# Learned estimates of DFT results for materials that may not exist (not first-principles results)

## NbO16Sc4Ta3 (P31), point defect V_O
ML-r2SCAN with HSE06 band edges results
remark: further charges may be stable
(+/0) defect level above the top of the valence band: 4.1 eV

## bismuth sulphide (C2/m), point defect S_Bi
ML-r2SCAN+rVV10 with HSE06 band edges results
remark: further charges may be stable
(+/0) defect level above the top of the valence band: 0.8 eV